Every entry in this file is a machine-learned estimate of what the listed functional would return, not a calculated or measured result. Some random noise has been added.

Estimated segregation energy (final minus initial energy as the dopant leaves the semiconductor interior for the best interface site) for the Mg-on-Si substitution placed at the YIn₃-on-Si(001) interface (remark: an idealized interface) (ML-r2SCAN): -2.73 eV.
Note that the ML-r2SCAN relaxed work of adhesion for the CuPd(110)/β-YF3-type YF₃(001) boundary decorated with 0.14 ML of O (remark: not checked against measurements) is 0.71 J m-2.
Density functional theory with ML-r2SCAN puts the interfacial work of separation for Cu(111) in contact with anti-anatase-type Mo₂N(001) across an interface containing 2/3 ML of S (remark: not checked against measurements) at 1.3 J m-2.
If ML-HSE06 is used for a pair made of substitutional fluorine on the sulfur site and a zirconium interstitial defect in cubic zinc sulfide, the resulting binding energy (positive if they attract) (between neutral defects) is 1.90 eV.
With ML-r2SCAN, the segregation energy per dopant atom for Si substituting for Ge in the interfacial region of Ni₂Si/Ge(111) (remark: an idealized interface) is about -0.14 eV.
With the ML-r2SCAN functional, the film-substrate work of separation (including relaxation, with the impurity remaining on the surface where it is more stable) for the Sr(111)-on-C-ended tungsten carbide-type WC(0001) interface carrying 2.6 atoms of H per square nanometre (remark: not checked against measurements) works out to about 3.3 J m-2.
When an extra N atom between lattice sites in the interfacial region of ScPd₃/Si(111) (remark: an idealized interface) is treated with ML-r2SCAN, the segregation energy (dopant energy at the best interface site minus that inside the semiconductor) is -1.7 eV.
Q: What is the ML-r²SCAN+rVV10 relaxed film-substrate work of separation for Ba(110) on tungsten carbide-type MoC(10-10) with Al at a dose of 1.1e15 cm^-2 trapped beneath the film (remark: this method has passed no lab check, and failed one on pairs that react)? A: about 1.7 J m-2.
Method: ML-HSE06; property: binding energy (positive if they attract) (between neutral defects); structure: the hafnium-hafnium pair (Hf_i–Hf_Zn) in wurtzite zinc(II) oxide (#186); value: -1.09 eV.
For reference, the ML-HSE06 pairing energy for neutral defects (positive = bound) for a complex of nitrogen-site bromine and aluminum-site yttrium in 2H-AlN is 0.04 eV.
The binding energy (positive if they attract) (between neutral defects) obtained with ML-HSE06 for N on Ge's site next to interstitial O in diamond-cubic Ge (Fd-3m) is 1.3 eV.
